Output of a DFT surrogate for known or invented materials.

[ML-r²SCAN with HSE06 band edges] calcium zinc oxide (CaZn3O4) in Cm, H interstitial (H_i) (remark: further charges may be stable): (1+/0) donor level above the valence band = 2.96 eV
[ML-r²SCAN with HSE06 band edges] Ca3Al2N4 in Pm, Ca on Al's site (remark: further charges may be stable): (1+/0) donor level above the valence band = 0.46 eV
[ML-DD-RSH-CAM] lithium gold oxide (LiAuO2) in P21/c, Au interstitial (Au_i) (remark: further charges may be stable): (1+/0) donor level above the valence band = 3.15 eV
[ML-DD-RSH-CAM] strontium zinc arsenide (Sr2Zn2As3) in C2/m, Te-for-As substitution (Te_As) (remark: further charges may be stable): (1+/0) donor level above the valence band = 0.64 eV
[ML-r²SCAN with HSE06 band edges] orthorhombic rubidium copper vanadium sulfide RbCu₂VS₄ in Ama2, substitutional Dy impurity at the Cu site (remark: further charges may be stable; 4f levels left out): (1+/0) donor level above the valence band = 1.51 eV
[ML-DD-RSH-CAM] TiCaTeO6 in P312, N-for-O substitution (N_O) (remark: further charges may be stable): (1+/0) donor level above the valence band = 2.48 eV
[ML-r²SCAN+rVV10 with HSE06 band edges] ordered CdSe0.25Te0.75 in Pmn21, Se on the Cd site (Se_Cd) (remark: further charges may be stable): (1+/0) donor level above the valence band = 0.23 eV
[ML-HSE06] ordered Cd0.5Zn0.5Se in Pmn21, Sc-for-Cd substitution (Sc_Cd) (remark: further charges may be stable): (1+/0) donor level above the valence band = 1.84 eV
[ML-HSE06] ZnPtF6 in R-3, S on F's site (remark: further charges may be stable): (1+/0) donor level above the valence band = 1.28 eV
[ML-DD-RSH-CAM] bismuth indium selenide (BiIn2Se4) in P4/nnc, H interstitial (H_i) (remark: further charges may be stable): (1+/0) donor level above the valence band = 1.61 eV
[ML-HSE06] PtGa2SiS6 in Pmn21, interstitial Si (remark: further charges may be stable): (1+/0) donor level above the valence band = 1.44 eV
[ML-r²SCAN+rVV10 with HSE06 band edges] K3InAs2 in P-1, Ba on K's site (remark: further charges may be stable): (1+/0) donor level above the valence band = 0.91 eV
[ML-DD-RSH-CAM] calcium metagermanate in C2/c, La-for-Ca substitution (La_Ca) (remark: further charges may be stable): (1+/0) donor level above the valence band = 6.61 eV
[ML-HSE06] RuTiSrKO6 in Pmmm, Ti on the Sr site (Ti_Sr) (remark: further charges may be stable): (1+/0) donor level above the valence band = 1.84 eV
[ML-r²SCAN+rVV10 with HSE06 band edges] caesium potassium antimonide in Fm-3m, W-for-Sb substitution (W_Sb) (remark: further charges may be stable): (1+/0) donor level above the valence band = 0.79 eV
[ML-r²SCAN with HSE06 band edges] barium metatitanate in R3m, F-for-O substitution (F_O) (remark: further charges may be stable): (1+/0) donor level above the valence band = 3.50 eV
[ML-r²SCAN with HSE06 band edges] calcium bismuth vanadium oxide (Ca2BiVO6) in Cmc21, Sr-for-Ca substitution (Sr_Ca) (remark: further charges may be stable): (1+/0) donor level above the valence band = 0.57 eV
[ML-HSE06] lead indium bromide (PbIn2Br4) in C2/m, Se-for-Br substitution (Se_Br) (remark: further charges may be stable): (1+/0) donor level above the valence band = 0.22 eV
[ML-r²SCAN with HSE06 band edges] Na2PtH6 in Fm-3m, Mg on Na's site (remark: further charges may be stable): (1+/0) donor level above the valence band = 4.48 eV
[ML-r²SCAN+rVV10 with HSE06 band edges] cesium rubidium potassium phosphide (Cs2RbK6P3) in P-3m1, P monovacancy (V_P) (remark: further charges may be stable): (1+/0) donor level above the valence band = 1.28 eV
[ML-r²SCAN with HSE06 band edges] niobium oxide (Nb3O5) in Cc, Br-for-O substitution (Br_O) (remark: further charges may be stable): (1+/0) donor level above the valence band = 0.82 eV
[ML-r²SCAN with HSE06 band edges] Ba3GeO in Imma, O monovacancy (V_O) (remark: further charges may be stable): (1+/0) donor level above the valence band = 0.25 eV
[ML-r²SCAN+rVV10 with HSE06 band edges] platinum disulphide in P-3m1, C-for-S substitution (C_S) (remark: further charges may be stable): (1+/0) donor level above the valence band = 0.21 eV
[ML-r²SCAN with HSE06 band edges] tetragonal Bi₂TbO₄Br in P4/mmm, substitutional Fe impurity at the Tb site (remark: further charges may be stable; 4f levels left out): (1+/0) donor level above the valence band = 0.38 eV
[ML-DD-RSH-CAM] Hg3ZnS4 in P-43m, La on Hg's site (remark: further charges may be stable): (1+/0) donor level above the valence band = 1.32 eV
[ML-HSE06] Sc2SiSe5 in Fddd, Nb-for-Si substitution (Nb_Si) (remark: further charges may be stable): (1+/0) donor level above the valence band = 0.84 eV
[ML-DD-RSH-CAM] magnesium gallium oxide in P42/mbc, Ga interstitial (Ga_i) (remark: further charges may be stable): (1+/0) donor level above the valence band = 6.40 eV
[ML-DD-RSH-CAM] InScP2O8 in Pmm2, H interstitial (H_i) (remark: further charges may be stable): (1+/0) donor level above the valence band = 6.14 eV
[ML-r²SCAN with HSE06 band edges] palladium(IV) fluoride in Fdd2, S-for-F substitution (S_F) (remark: further charges may be stable): (1+/0) donor level above the valence band = 1.37 eV
[ML-r²SCAN+rVV10 with HSE06 band edges] AgSrTeF in P4/nmm, F monovacancy (V_F) (remark: further charges may be stable): (1+/0) donor level above the valence band = 1.49 eV
[ML-HSE06] rocksaline MoMgN2, Al-for-Mg substitution (Al_Mg) (remark: further charges may be stable): (1+/0) donor level above the valence band = 1.13 eV
[ML-HSE06] B3PS3 in C2221, Ta-for-B substitution (Ta_B) (remark: further charges may be stable): (1+/0) donor level above the valence band = 1.23 eV